According to ML-r²SCAN with HSE06 band edges, germanium-site aluminum (Al_Ge) in tetragonal Ag2ZnGeS4 (space group I-4) (in the growth limit that most favours this defect) (remark: further charges may be stable) has a formation energy for EF in the middle of the band gap of 0.18 eV.
According to ML-r²SCAN with HSE06's shift, a-Ge34In3Se63 (remark: a learned potential made the glass; this method failed a lab check) has a predicted Eg (Tauc) of 1.41 eV.
At the ML-r²SCAN+rVV10 level, amorphous 87SiO2–13BaO (mol%) (remark: a learned potential made the glass) shows an E of 59 GPa.
According to ML-RPBE, a (10-1)-oriented surface of triclinic Ba13Ca2 (space group P-1) has a hydrogen adsorption energy calculated with the RPBE functional of -0.53 eV.
According to ML-HSE, a silicon interstitial (Si_i) in triclinic Hf4SiSn3TeO18 (space group P-1) (remark: further charges may be stable) has an E(+/0) - E_VBM of 3.00 eV.
According to ML-r²SCAN, monoclinic Sc2Br2Cl (space group C2/m) has a ΔHf of -1.73 eV/atom.
According to ML-r²SCAN, cubic V7Ge (space group Pm-3) has a K0 of 196 GPa.
At the ML-r²SCAN+rVV10 level, the ZrSiSe/1L-GaS junction shows an unrelaxed interfacial cleavage energy of 0.25 J/m2.
At the ML-r²SCAN level, a-Si62Ge19Se19 (remark: a learned potential made the glass) shows a DC dielectric constant of 14.2.
At the ML-r²SCAN level, hexagonal Ca14Cu3AgSnPt9 (space group P-6m2) shows a free-carrier plasma frequency of 2.62 eV.
At the ML-r²SCAN level, the a-HfO2–InPt interface (remark: a learned potential made the glass; this method failed a lab check) shows a gate electrode EWF of 4.19 eV.
At the ML-HSE level, Cs3RbAg2Sb2 (space group Pm) shows a predicted energy band gap of 1.66 eV.
According to ML-RPBE, the (130) surface of NbB (space group Cmcm) has a hydrogen adsorption energy calculated with the RPBE functional of -0.80 eV.
At the ML-r²SCAN level, CaAu2Al (space group R-3m) shows a free-carrier plasma frequency of 6.50 eV.
According to ML-r²SCAN, Hf2Pd2CoSb (space group I-42d) has a conduction-band effective mass of 1.16 m_0.
At the ML-r²SCAN+rVV10 level, monoclinic Y2Sn2GeTeS5 (space group P21/c) shows a κL (avg., isotopically pure, 300 K, r2SCAN-BTE) of 1.34 W/(m K).